Estimated by a model fitted to DFT

- HfZrO4 (Pc), Sr_Hf-V_Zr complex, an ordered alloy: ML-predicted HSE06 stabilization energy of the pair in Sr_Hf(-2) + v_Zr(-2) → Sr_Hf–v_Zr(-4) 0.48 eV